Formula & Symmetry & Case & Theory & Remark & Result \\
\hline
NbTe$_2$(10$\bar{1}$) on KNbO$_3$(010) & - & - & ML-r2SCAN+rVV10 with HSE06 band edges & this method failed a lab check & n-type barrier height 0.13 eV \\
a-Ge$_{15}$Si$_{10}$Sb$_{12}$Te$_{63}$ & - & - & ML-r2SCAN+rVV10 & a learned potential made the glass & per-atom formation energy 0.03 eV/atom \\
HfB$_2$/O-terminated diamond(111) metal-semiconductor junction & - & - & ML-r2SCAN with HSE06 band edges & this method failed a lab check & n-type barrier height 3.57 eV \\
Fe$_2$AlB$_2$ MAB phase & - & (111) face & ML-BEEF-vdW, on RPBE's structures & - & adsorption energy ΔE_C calculated with the BEEF-vdW functional 2.05 eV \\
a-In$_{59}$Sb$_{41}$ & - & - & ML-r2SCAN with HSE06's shift & a learned potential made the glass; this method failed a lab check & predicted Tauc gap energy E$_T$ 0.35 eV \\
Rb$_4$HfTe$_3$PtSe$_3$O$_{24}$ & R$\bar{3}$m & - & ML-r²SCAN & - & electron band mass 0.85 mₑ \\
TlGd15S8F32 & P1 & (11-1) surface & ML-r2SCAN+rVV10 & - & specific surface energy 0.78 J/m2 \\
AlO(NO3) & C2/m & - & ML-PBEsol+U & - & total (electronic + ionic) dielectric constant 5.48 \\